Surrogate-model predictions

Compound; Functional; Remark; Work of separation [J/m²]
TaAs (001)/Cu (111); ML-estimated r2SCAN+rVV10; -; 4.08
tetragonal HfO2 (101)/CrBr3 (0001); ML-estimated r2SCAN+rVV10; -; 0.34
Cu3Au (111)/Pd (111); ML-estimated r2SCAN+rVV10; -; 3.84
TaTe4 (100)/Ta4N5 (100); ML-estimated r2SCAN+rVV10; -; 1.35
Im-3m Ta(110) on P42/mnm MnO2(110); ML-estimated r2SCAN+rVV10; this method failed a lab check: work of separation; 3.77
P-31m Ta2N(0001) on I4/mmm TiH2(101); ML-estimated r2SCAN+rVV10; -; 4.34
Pmn21 Ag3AsS4(010) on P63mc MgTe(10-10); ML-estimated r2SCAN+rVV10; -; 0.48
PtCoO2 (0001)/ZnF2 (110); ML-estimated r2SCAN+rVV10; this method failed a lab check: work of separation; 1.79